Estimates for ideal, clean interfaces

ML-estimated r2SCAN+rVV10 gives the Pm-3m TmIn3 (111)/P-3m1 Ho2O2Se (0001) interface (remark: this method failed a lab check: work of separation) a work of interfacial separation of 1.12 J/m².